# Neural-network predictions for known or invented materials (not calculations)

At the ML-r²SCAN+rVV10 level, a neutral Mn-site vacancy in Ra6Ca2MnTe9 in Cc (Mn-rich limit) shows a formation energy E_f of 2.22 eV.

At the ML-r2SCAN meta-GGA level, Cs3IO5 in I4/mmm shows a static dielectric constant κ of 8.6.

At the ML-r²SCAN+rVV10 level, the cubic PbS(111)/orthorhombic NiSi(001) interface (remark: this method failed a lab check) shows an interface separation energy of 1.10 J m⁻².

According to ML-r2SCAN meta-GGA, CaCu2Si in Cmcm has a bulk modulus B of 79 GPa.

At the ML-r2SCAN meta-GGA level, NiRh4AuGa2 in P4/mmm shows a plasma energy ħω_p of 4.18 eV.

At the ML-r2SCAN meta-GGA level, AuSn2 in Pa-3 shows a mean linear CTE at 300 K of 14.8 ×10⁻⁶ K⁻¹.

According to ML-r²SCAN+rVV10, (TiO2)0.693(B2O3)0.307 glass (remark: a learned potential made the glass) has a formation energy per atom of -2.93 eV per atom.

According to ML-r²SCAN+rVV10 with HSE06 band edges, a H interstitial defect in Ag2HgSnTe3S in Cm (remark: further charges may be stable) has a transition level ε(+1/0) measured from the VBM of 0.49 eV.